Formula, Symmetry, System, Functional, Remark, Result
Rh3Be, R-3c, (10-14) surface, ML-DFT-r2SCAN, -, work function 4.9 eV
Re3Sr on top of a-HfO2, -, -, ML-DFT-r2SCAN, a learned potential made the glass; this method failed a lab check, effective work function 3.3 eV
Ca4Ga7Cu6, "Im-3m, #229", (100) surface, an ML model of the study of adsorption in HSE06 (starting from r²SCAN's structures), -, ΔE_F* (HSE06) -2.4 eV
Mg2SnI6, "C2/m, #12", -, ML-r²SCAN+rVV10, -, hole effective mass 1.0 mₑ
CaGa on top of a-Al2O3, -, -, ML-DFT-r2SCAN, a learned potential made the glass; this method failed a lab check, effective work function 3.3 eV
Pt6InZr, "P4/mmm, #123", -, ML-DFT-r2SCAN, -, estimated bandgap 0.0 eV
Sr2Ag3Au, "R-3, #148", (01-12) surface, ML-DFT-r2SCAN, -, surface energy σ 0.7 J/m²
K3Na2PuO6, C2/m, -, ML-DFT-r2SCAN, -, hole effective mass 6 mₑ
Ba6Sb3N, "R-3, #148", (10-11) surface, ML-DFT-r2SCAN, -, valence band maximum below the vacuum level 2.6 eV
Li2Y6Ge2OsRuS18, "P-1, #2", -, "ML-r²SCAN+rVV10, without spin-orbit coupling, averaged at 300 K, over all directions", -, average hole effective mass 5 mₑ
VTe2–ML ZrS3 interface, -, -, ML-r²SCAN+rVV10 with HSE06 band edges, this method failed a lab check, n-type SBH 0.3 eV
YCo2NiGa4, "R-3m, #166", -, ML-DFT-r2SCAN, -, ωp 3.5 eV
WSi2 (110)–ML MoSSe (S side down) interface, -, -, ML-r²SCAN+rVV10 with HSE06 band edges, this method failed a lab check, n-type SBH 0.4 eV
Hf6Cd4Ga2N3, "C2/m, #12", (001) surface, ML-DFT (LDA), -, work function 4.5 eV
Cd (0001) coating on ThO2 (111), -, -, ML-r²SCAN+rVV10 with HSE06 band edges, -, n-type SBH 2.4 eV
AgCu2TaTe4, "P-42m, #111", H_i, "an ML model of the study of a defect (r²SCAN, against HSE06's band edges)", further charges may be stable, "energy of formation of the defect with the Fermi energy at the gap centre, in the growth limit that favours it 1.8 eV"